Machine-learning estimates for known or invented materials:

ML-r²SCAN+rVV10 run on Fm-3m Ni(111) covered by P63/mmc RhTe(10-11) (remark: this method failed a lab check) finished: separation work = 2.46 J/m²
ML-r²SCAN+rVV10 run on R-3c Ti2O3(0001) on Fd-3m Si(110) (remark: this method failed a lab check) finished: separation work = 2.06 J/m²
ML-r²SCAN+rVV10 run on Fm-3m RbCl(110) on Fm-3m HfO2(110), fit 3 (remark: this method failed a lab check) finished: separation work = 0.67 J/m²
ML-r²SCAN+rVV10 run on Fm-3m Al(110) on Fm-3m SnTe(110) (remark: this method failed a lab check) finished: separation work = 0.85 J/m²
ML-r²SCAN+rVV10 run on P63/mmc YSF(0001) covered by P63/mmc NbSe2(0001) (remark: this method failed a lab check) finished: separation work = 0.27 J/m²
ML-r²SCAN+rVV10 run on F-43m GaP(110) covered by Pmn21 Cu3AsS4(010) (remark: this method failed a lab check) finished: separation work = 1.08 J/m²
ML-r²SCAN+rVV10 run on Pm-3m Ti3AlN(100) covered by P4/mmm CoPt(001) (remark: this method failed a lab check) finished: separation work = 4.46 J/m²
ML-r²SCAN+rVV10 run on P63/mmc YCuO2(11-22) covered by I-42d CuInS2(110) (remark: this method failed a lab check) finished: separation work = 1.16 J/m²
ML-r²SCAN+rVV10 run on Fm-3m Au(110) covered by Im-3m Li(100) (remark: this method failed a lab check) finished: separation work = 2.78 J/m²
ML-r²SCAN+rVV10 run on P-62m Pd2Ge(10-11) on P63/mmc MoTe2(0001) (remark: this method failed a lab check) finished: separation work = 0.94 J/m²
ML-r²SCAN+rVV10 run on Fd-3m MgCu2(111) on P-3m1 SrMg2As2(0001) (remark: this method failed a lab check) finished: separation work = 1.46 J/m²
ML-r²SCAN+rVV10 run on F-43m ZnS(100) covered by Pnnm RuSb2(101) (remark: this method failed a lab check) finished: separation work = 1.05 J/m²
ML-r²SCAN+rVV10 run on I4/mmm La2O2Te(101) covered by Pm-3n Mo3Si(100) (remark: this method failed a lab check) finished: separation work = 1.49 J/m²
ML-r²SCAN+rVV10 run on Pm-3m CsPbF3(100) on P42/mnm MgTa2O6(100) (remark: this method failed a lab check) finished: separation work = 0.81 J/m²
ML-r²SCAN+rVV10 run on F-43m BN(110) covered by I41md NbP(001), lattice match 3 (remark: this method failed a lab check) finished: separation work = 2.76 J/m²
ML-r²SCAN+rVV10 run on P63/mmc AlSe(0001) covered by P63mc GaN(0001)A (remark: this method failed a lab check) finished: separation work = 0.75 J/m²
ML-r²SCAN+rVV10 run on Cmce Ga(001) covered by P63/mmc C(0001) (remark: this method failed a lab check) finished: separation work = 0.33 J/m²
ML-r²SCAN+rVV10 run on I-42d CuAlSe2(101) covered by P-3m1 Ta2C(0001) (remark: this method failed a lab check) finished: separation work = 2.48 J/m²
ML-r²SCAN+rVV10 run on Cmc21 K2Se3(110) covered by R-3m Bi(01-12) (remark: this method failed a lab check) finished: separation work = 0.29 J/m²
ML-r²SCAN+rVV10 run on F-43m GaSb(111)A covered by P63/mmc WS2(0001) (remark: this method failed a lab check) finished: separation work = 0.33 J/m²
ML-r²SCAN+rVV10 run on R-3 ZnPtF6(12-32) covered by Pnma SnSe(100) (remark: this method failed a lab check) finished: separation work = 0.61 J/m²
ML-r²SCAN+rVV10 run on P2/c MgWO4(010) on Pnma GeSe(100) (remark: this method failed a lab check) finished: separation work = 0.36 J/m²
ML-r²SCAN+rVV10 run on Pmmn Cu3Al(001) on Pa-3 FeS2(100) (remark: this method failed a lab check) finished: separation work = 1.61 J/m²
ML-r²SCAN+rVV10 run on P4/mmm Ba2Nb5O9(001) on Fm-3m Rh(100) (remark: this method failed a lab check) finished: separation work = 2.38 J/m²